Predictions of a model fitted to DFT for possibly hypothetical materials:

* amorphous Co85Si5Ti10: ML-r2SCAN meta-GGA (remark: a learned potential made the glass; the modulus is about 15% above a fully relaxed glass's) E-modulus 158 GPa
* amorphous Ga63In31Si6 oxide: ML-r2SCAN+rVV10 (remark: a learned potential made the glass) E-modulus 110 GPa
* amorphous Sc0.88Sn0.12O1.56: ML-r2SCAN+rVV10 (remark: a learned potential made the glass) E-modulus 139 GPa
* amorphous Ge37Ga38Sb11Te14: ML-r2SCAN+rVV10 (remark: a learned potential made the glass) E-modulus 63 GPa
* amorphous B12Co78Si4Ti6: ML-r2SCAN meta-GGA (remark: a learned potential made the glass; the modulus is about 15% above a fully relaxed glass's) E-modulus 166 GPa
* amorphous As0.1Se0.9: ML-r2SCAN+rVV10 (remark: a learned potential made the glass) E-modulus 12.0 GPa
* amorphous Hf58Zr27Ti15 oxide: ML-r2SCAN+rVV10 (remark: a learned potential made the glass) E-modulus 143 GPa
* amorphous Al60Ca22Si18 oxide: ML-r2SCAN+rVV10 (remark: a learned potential made the glass) E-modulus 101 GPa
* amorphous Hf43S25Te32: ML-r2SCAN+rVV10 (remark: a learned potential made the glass) E-modulus 59 GPa
* amorphous Y0.72Al0.12Zr0.1In0.06OxNy (N/(N+O) = 0.5): ML-r2SCAN+rVV10 (remark: a learned potential made the glass) E-modulus 112 GPa
* amorphous B18Fe75Si7: ML-r2SCAN meta-GGA (remark: a learned potential made the glass; the modulus is about 15% above a fully relaxed glass's) E-modulus 174 GPa
* amorphous Si0.34H0.31C0.18N0.17 (ρ = 2.728 g/cm³): ML-r2SCAN+rVV10 (remark: a learned potential made the glass) E-modulus 220 GPa